Surrogate-model predictions

rhombohedral PdCoO2(01-12)/cubic ScAl3(110) / ML-predicted r²SCAN+rVV10 / work of interfacial separation 2.84 J/m^2
CaF2-type NiSi2(111)/cubic Si(111) / ML-predicted r²SCAN+rVV10 (remark: this method failed a lab check: work of separation) / work of interfacial separation 2.81 J/m^2
hexagonal Zr3Al3C5(0001)/tetragonal TaO2(110) / ML-predicted r²SCAN+rVV10 / work of interfacial separation 2.27 J/m^2
CsCl-type YbPd(110)/rhombohedral Al2O3(01-12) / ML-predicted r²SCAN+rVV10 (remark: this method failed a lab check: work of separation) / work of interfacial separation 1.57 J/m^2
monoclinic CoGe(100)/orthorhombic TiSi(001) / ML-predicted r²SCAN+rVV10 / work of interfacial separation 2.71 J/m^2
hexagonal NiAs(10-10)/orthorhombic Nb3B4(101) / ML-predicted r²SCAN+rVV10 / work of interfacial separation 2.83 J/m^2
anti-ThCr2Si2-type Gd2BiO2(001)/orthorhombic Bi2TeO5(100) / ML-predicted r²SCAN+rVV10 (remark: this method failed a lab check: work of separation) / work of interfacial separation 2.76 J/m^2
cubic TaN(100)/tetragonal Si3Ge(110) [diamond structure (100)] / ML-predicted r²SCAN+rVV10 (remark: this method failed a lab check: work of separation) / work of interfacial separation 1.92 J/m^2